crystal & method & remark & result \\
\hline
InGaAs (In content 56.25%)/GaAsSb (Sb content 50%) heterojunction (substrate: GaAs(001)) & ML-HSE06+SOC & this method failed a lab check & barrier height for electrons going from In$_{0.5625}$Ga$_{0.4375}$As to GaAs$_{0.5}$Sb$_{0.5}$ 0.60 eV \\
InGaP (In content 75%)/Al$_{0.875}$Ga$_{0.125}$As$_{0.875}$P$_{0.125}$ heterojunction (substrate: Zn$_{0.5625}$Cd$_{0.4375}$Se(001)) & ML-HSE06+SOC & this method failed a lab check & barrier height for electrons going from In$_{0.75}$Ga$_{0.25}$P to Al$_{0.875}$Ga$_{0.125}$As$_{0.875}$P$_{0.125}$ 0.24 eV \\
In0.5625Ga0.4375As/Zn0.3125Cd0.25Mg0.4375Se on InP(001) & ML-HSE06+SOC & this method failed a lab check & barrier height for electrons going from In$_{0.5625}$Ga$_{0.4375}$As to Zn$_{0.3125}$Cd$_{0.25}$Mg$_{0.4375}$Se 0.63 eV \\
AlGaAs (Al content 75%)/SiGe (Ge content 93.75%) heterojunction (substrate: Si(110)) & ML-HSE06+SOC & this method failed a lab check & barrier height for electrons going from Al$_{0.75}$Ga$_{0.25}$As to Si$_{0.0625}$Ge$_{0.9375}$ 0.06 eV \\
Hg$_{0.3125}$Cd$_{0.3125}$Mg$_{0.375}$Se/InAlSb (In content 31.25%) heterojunction (substrate: ZnTe(001)) & ML-HSE06+SOC & this method failed a lab check & barrier height for electrons going from Hg$_{0.3125}$Cd$_{0.3125}$Mg$_{0.375}$Se to In$_{0.3125}$Al$_{0.6875}$Sb 1.17 eV \\
In$_{0.5625}$Ga$_{0.4375}$As$_{0.125}$P$_{0.875}$/Ge heterojunction (substrate: GaAs(001)) & ML-HSE06+SOC & this method failed a lab check & barrier height for electrons going from In$_{0.5625}$Ga$_{0.4375}$As$_{0.125}$P$_{0.875}$ to Ge -0.08 eV \\
GaAsSb (Sb content 93.75%)/ZnCdSe (Zn content 50%) heterojunction (substrate: GaAs(110)) & ML-HSE06+SOC & this method failed a lab check & barrier height for electrons going from GaAs$_{0.0625}$Sb$_{0.9375}$ to Zn$_{0.5}$Cd$_{0.5}$Se -0.18 eV \\
GaSb/In0.125Al0.75Ga0.125As0.5Sb0.5 on InAs(001) & ML-HSE06+SOC & this method failed a lab check & barrier height for electrons going from GaSb to In$_{0.125}$Al$_{0.75}$Ga$_{0.125}$As$_{0.5}$Sb$_{0.5}$ 0.20 eV \\